# Values estimated by a neural network for materials that may not exist

orthorhombic Ca₂LaSc₆Ni₄Pt₂ (space group Cmm2) | ML-r2SCAN | E_form: -0.57 eV per atom